At the ML-HSE06 level, a N-on-Al antisite defect (NAl) in Al$_{2}$(CN$_{2}$)$_{3}$ in R$\bar{3}$c (remark: further charges may be stable) shows a trap level E$_{t}$ − E$_{v}$ (1+/0) of 0.63 eV.
At the ML-HSE06 level, a Ge-on-Cd antisite defect (GeCd) in Ag$_{2}$CdGeTe$_{4}$ in I$\bar{4}$2m (remark: further charges may be stable) shows a trap level E$_{t}$ − E$_{v}$ (1+/0) of 0.19 eV.
At the ML-HSE06 level, Al on Cd's site in CdAl4As4S in R3m (remark: further charges may be stable) shows a trap level E$_{t}$ − E$_{v}$ (1+/0) of 2.22 eV.
At the ML-r²SCAN+rVV10 with HSE06 band edges level, a Ga-on-In antisite defect (GaIn) in InGaS$_{3}$ in Cmc2$_{1}$ (remark: further charges may be stable) shows a trap level E$_{t}$ − E$_{v}$ (1+/0) of 0.21 eV.